Surrogate-model predictions

Formula; Method; Remark; Result
hexagonal Ho(10-11) on tetragonal W₂B(211); ML-estimated r2SCAN+rVV10; -; separation work 3.83 J/m2
Pt3Sn(111) on Sb2O3(100) (valentinite structure); ML-estimated r2SCAN+rVV10; this method failed a lab check: a work of adhesion's change between two substrates; ideal work of separation (W_sep) 0.74 J/m2